Estimates, from a fitted model

For each compound: ML-estimated Debye temperature [kelvin]; ML-estimated modulus of elasticity [GPa]; ML-estimated formation enthalpy [eV/atom]; ML-estimated thermal conductivity [W/(m K)]
I4̄3m Fe₇Ti₃ is 479 209 -0.24 14
Li₂ZnSn₀.₂₈Hf₀.₇₂Se₄ is 235 48.5 -1.19 1.3
AuCoIn is 220 113 -0.05 16
Pm3̄m SmIr is 203 95 -0.63 31
Rh0.092Bi1.1608Fe1.7412O4 is 328 100 -1.48 3.1
YbMnCu₄ is 277 113 -0.13 28
Pt0.89Ir0.11 is 239 189 0.05 46
Ho₂IrSn₂ is 246 121 -0.87 8
Mo₃Nb₂Si₃ is 525 335 -0.54 18
P4/nmm YCuAsO is 303 109 -1.92 5.7
P6̄m2 ScNiAs is 423 183 -1.05 5.6
GaRu₂Ge₂ is 392 215 -0.37 4.0
NdPd₃Se₂S₂ is 247 80 -0.94 5.0
Os₂As is 330 270 0.05 11
Au₀.₃₄Pd₀.₆₆Te₂ is 189 66 -0.22 12
LuSi2Au2 is 254 131 -0.49 28